Estimated by a model fitted to DFT

We ran ML-HSE06 on Ca on the Hf site next to Lu in place of one Hf atom in o-HfO2 (space group Pca21) (remark: shallow levels aren't counted) and found that its thermodynamic +1/0 level above the valence band is 0.61 eV.